Estimates from a network trained on simulations for materials that may not exist.

Formula & Symmetry & System & Functional & Remark & Result \\
\hline
Ga4Ti7O20 & C2/m & - & ML-hybrid DFT (HSE06) & - & predicted energy gap 3.87 eV \\
amorphous Nb77Ta14Cu9 oxide & - & - & ML-r2SCAN+rVV10 & a learned potential made the glass & modulus of elasticity 69 GPa \\
monoclinic LaHf$_{8}$N$_{11}$ & Cm & - & ML-DFT (r2SCAN) & - & predicted energy gap 0.00 eV \\
amorphous Sn–Si–S (13 at.% Sn, 57 at.% Si and 30 at.% S) & - & - & ML-DFT (r2SCAN) & a learned potential made the glass & ε$_{s}$ 15.1 \\
crystalline MoTaN$_{2}$ in contact with a-Al$_{2}$O$_{3}$ & - & - & ML-DFT (r2SCAN) & a learned potential made the glass; this method failed a lab check & metal gate effective work function 4.86 eV \\
VNi$_{2}$Ga/Ge(100) Schottky contact & - & - & ML-r2SCAN with HSE06 band edges & this method failed a lab check & Schottky barrier height for electrons 0.48 eV \\
amorphous zinc magnesium oxide (Mg/(Zn+Mg) = 0.2) & - & - & ML-r2SCAN+rVV10 & a learned potential made the glass & material density 4.98 g/cm3 \\
NaTl2AgI4 & P2/m & - & ML-r2SCAN+rVV10 & - & electron band mass 0.37 m_0 \\
β-In0.25Ga1.75O3/β-Al0.25In0.5Ga1.25O3 on β-Al1.25Ga0.75O3(010) & - & - & an ML model of a dielectric-dependent hybrid+SOC & this method failed a lab check & band offset VBM(β-In$_{0.25}$Ga$_{1.75}$O$_{3}$) − VBM(β-Al$_{0.25}$In$_{0.5}$Ga$_{1.25}$O$_{3}$) -0.19 eV \\
VIr$_{3}$/Cd$_{2}$SeTe(001) Schottky contact & - & - & ML-DFT (r2SCAN) & - & interfacial energy 1.48 J m⁻² \\
amorphous IGZO (Zn:In:Ga = 40:30:30) & - & - & ML-DFT (r2SCAN) & a learned potential made the glass & ε$_{s}$ 13.6 \\
CsCl-type NdZn(110)/cubic SrSe(100) stack & - & - & ML-r2SCAN+rVV10 & this method failed a lab check & work of separation 0.74 J m⁻² \\
trigonal Sb$_{2}$Te(0001)/cubic SrO(100) contact & - & - & ML-r2SCAN+rVV10 with HSE06 band edges & this method failed a lab check & Schottky barrier height for electrons 3.67 eV \\
tetragonal CoGa$_{2}$Te$_{4}$ & I$\bar{4}$ & - & ML-r2SCAN+rVV10 & - & predicted energy gap 0.82 eV \\
RhGe on Si(110) & - & - & ML-DFT (r2SCAN) & - & interfacial energy 0.17 J m⁻² \\
orthorhombic Ba$_{10}$Ag$_{2}$Te$_{5}$Se$_{6}$ (110) & Ama2 & - & ML-r2SCAN+rVV10 & - & ionisation energy 4.56 eV \\
rhombohedral thulium formate & R3m & - & ML-DFT (r2SCAN) & - & high-frequency dielectric constant ε$_{∞}$ 2.97 \\
Ca3Al on amorphous Al2O3 & - & - & ML-DFT (r2SCAN) & a learned potential made the glass; this method failed a lab check & metal gate effective work function 3.24 eV \\
monoclinic BaTm$_{2}$TiCu$_{2}$O$_{8}$ & P2 & - & ML-hybrid DFT (HSE06) & 4f levels left out & predicted energy gap 2.96 eV \\
AgHg2InTe4 & I-42m & In on Hg's site & ML-hybrid DFT (HSE06) & further charges may be stable & E(0/+1) - E$_{VBM}$ 0.48 eV \\
orthorhombic HgZn$_{2}$Te$_{3}$ & Cmc2$_{1}$ & antisite Te on the Hg sublattice (TeHg) & ML-r2SCAN+rVV10 with HSE06 band edges & further charges may be stable & E(0/+1) - E$_{VBM}$ 0.25 eV \\
I4/mmm In(101) on F-43m AlSb(100) & - & - & ML-r2SCAN+rVV10 & this method failed a lab check & work of separation 1.03 J m⁻² \\
orthorhombic HoAu$_{2}$B$_{2}$ (111) & Fddd & - & ML-DFT (r2SCAN) & - & work function φ 3.91 eV \\
triclinic SrGa$_{2}$(P$_{2}$O$_{7}$)$_{2}$ & P$\bar{1}$ & at T = 300 K & ML-DFT (r2SCAN) & - & isotopically pure lattice thermal conductivity 3.07 W m⁻¹ K⁻¹ \\
rhombohedral Nb$_{2}$Ni$_{3}$Ga & R$\bar{3}$m & - & ML-DFT (r2SCAN) & - & bulk modulus K 207 GPa \\
tetragonal Sc$_{5}$Ni$_{2}$Ge & I4/mcm & Ni interstitial migration, path: the easiest & ML-r2SCAN on a learned potential's paths & - & migration energy barrier 0.67 eV \\
hexagonal Hf$_{2}$Ta$_{8}$Ge$_{2}$Bi$_{2}$C & P6$_{3}$/mmc & - & ML-DFT (r2SCAN) & - & bulk modulus K 173 GPa \\
Ga(010) deposited on Sr-terminated SrZrO$_{3}$(101) & - & - & ML-r2SCAN+rVV10 with HSE06 band edges & - & Schottky barrier height for electrons 1.42 eV \\
tetragonal Mg$_{2}$Ta$_{5}$Se$_{9}$S & I$\bar{4}$2d & neutral vacant Mg site (VMg), magnesium chemical potential at its upper limit & ML-r2SCAN+rVV10 & - & E$_{f}$ 2.34 eV \\
ZrC(100) contact to 1L α-In$_{2}$Se$_{3}$ (octahedral In down) & - & - & ML-r2SCAN+rVV10 & - & ideal work of separation (unrelaxed) 0.70 J m⁻² \\
monoclinic Hf$_{2}$N$_{2}$S & C2/c & - & ML-DFT (r2SCAN) & - & predicted energy gap 2.13 eV \\
Cr2Cu3O10 & Pnma & - & ML-DFT (r2SCAN) & - & modulus of rigidity 29.5 GPa \\